These calculated values have been blurred a little, so none is exact

{"formula": "monoclinic hafnium oxide", "case": "In–Mg defect pair (In(Hf)–Mg(Hf))", "xc": "approximate HSE", "remark": "the host may rearrange around In_Hf–Mg_Hf(0)", "binding energy for neutral pair from neutral constituents (energy released on pairing) [eV]": 0.69}